A machine-learned model estimated all of the following values to approximate the stated functional; they are not calculations or measurements. Some random noise has been added.

The ML-estimated r²SCAN data give the segregation energy (final minus initial energy as the dopant leaves the semiconductor interior for the best interface site) for the Al_i defect located at the SiGe(001)/Pt boundary (remark: an idealized interface) as -3.4 eV.
Note on Ag at an interstitial site at the junction of La₀.₈Si₀.₂O₁.₆ and Si(001) (remark: an idealized interface; a learned potential made the glass): interface segregation energy (lowest-energy interface site minus semiconductor bulk site) with ML-estimated r²SCAN is about -0.44 eV.
System: a single B atom replacing Ge at the Ge(001) face beneath a layer of ScPd (relaxed from COD 1523179) (remark: an idealized interface); functional: ML-estimated r²SCAN; best-site segregation energy (interface minus semiconductor interior): -0.7 eV.
If ML-estimated r²SCAN is used for a single Ag interstitial at the interface between NbPt₂ and Si(111) (remark: an idealized interface), the resulting best-site segregation energy (interface minus semiconductor interior) is about -2.4 eV.
With the ML-estimated r²SCAN functional, the interface segregation energy (lowest-energy interface site minus semiconductor bulk site) for a single Ag interstitial sitting between the Ta₂Ni film and the Si(111) surface (remark: an idealized interface) works out to about -2.2 eV.
The entry for an interface between Rh and Ge(001) containing H at an interstitial site (remark: an idealized interface) records the ML-estimated r²SCAN segregation energy (final minus initial energy as the dopant leaves the semiconductor interior for the best interface site) as -1.06 eV.
Our ML-estimated r²SCAN estimate of the segregation energy (best interface site versus semiconductor bulk, negative values favour pile-up) for the Pt interstitial at the buried interface of Ti (hcp)-covered SiGe(110) (remark: an idealized interface) is about -2.96 eV.
Next is the Al_i defect placed at the Sn-on-Ge(001) interface (remark: an idealized interface), where ML-estimated r²SCAN puts the segregation energy (final minus initial energy as the dopant leaves the semiconductor interior for the best interface site) at -2.27 eV.
Density functional theory with ML-estimated r²SCAN puts the segregation energy for an extra Li atom between lattice sites placed at the Lu₃Si₅ (AlB2 type with ordered vacancies)-on-Ge(110) interface (remark: an idealized interface) at -0.8 eV.
With ML-estimated r²SCAN, the dopant segregation energy (best interface site relative to the semiconductor interior, negative if the interface is preferred) for interstitial Al at the junction of SrO and SiGe(001) (remark: an idealized interface; a learned potential made the glass) is -3.2 eV.
Applied to one Co atom in an interstitial position at the plane of contact between Ni₂Ge and Si(110) (remark: an idealized interface), ML-estimated r²SCAN gives the bulk-to-interface segregation energy as -2.1 eV.
Going by ML-estimated r²SCAN, the bulk-to-interface segregation energy for a single Ti interstitial at the plane of contact between Al₀.₆Hf₀.₄O₁.₇ and SiGe(001) (remark: an idealized interface; a learned potential made the glass) should be -1.9 eV.
Note that the ML-estimated r²SCAN segregation energy (negative when the best interface site is more stable than a site inside the semiconductor) for the YS (relaxed from COD 1539528)/Si(111) interface with the Cr_i defect (remark: an idealized interface) is about -0.6 eV.
Checked the ML-estimated r²SCAN solute segregation energy (energy with the dopant at its preferred interface site less that with it in the semiconductor) for an extra vanadium atom between lattice sites at the interface of SiGe₃(001) with an overlayer of Al₀.₇Ca₀.₃O₁.₃₅ (remark: an idealized interface; a learned potential made the glass) and got -2.7 eV.
For one Ga atom in place of a host Si atom at the plane of contact between ScB₁₂ and Si(001) (remark: an idealized interface), we find the ML-estimated r²SCAN segregation energy to be -1.2 eV.
In the ML-estimated r²SCAN description of a substitutional As atom placed at the ScNiSi-on-Si(111) interface (remark: an idealized interface), the dopant segregation energy (positive if the dopant prefers the semiconductor interior to every interface site) is -1.52 eV.
